Estimates, from a fitted model

# ML-estimated atomic volume [Å³]; ML-estimated highest Raman-active frequency [cm⁻¹]; ML-estimated Debye temperature [kelvins]; ML-estimated thermal conductivity [W m⁻¹ K⁻¹]; ML-estimated melting point [kelvins]
barium beryllium phosphide (BaBe2P2): 18.29 560 431 4.01 1914
Rb2BiAu3: 30.5 150 118 11.9 881
C3OI2: 23.0 1800 155 2.61 667
Cd3P2H24S6N12: 11.16 3100 285 1.33 565
H3O6Se2S2N3Cl: 14.09 2600 227 1.24 391
cerium boride (CeB): 18.12 610 312 17.3 1773
LaKSiO4: 14.45 930 430 2.12 1760
BiKSO5: 14.82 1100 287 1.30 1091